Surrogate-model predictions

1. Pnnm PtGe2(010) on P4/mmm MnPt(001): ML-estimated r2SCAN+rVV10 work of separation 3.3 J/m²
2. rhombohedral SnSb$_{2}$Te$_{4}$(0001)/chalcopyrite CaGeN$_{2}$(001) interface: ML-estimated r2SCAN+rVV10 work of separation 0.6 J/m²
3. tetragonal FeNi(100)/cubic Ir(110) interface: ML-estimated r2SCAN+rVV10 work of separation 5 J/m²
4. cubic SrPd$_{2}$(100)/orthorhombic VB(010) interface: ML-estimated r2SCAN+rVV10 work of separation 3.1 J/m²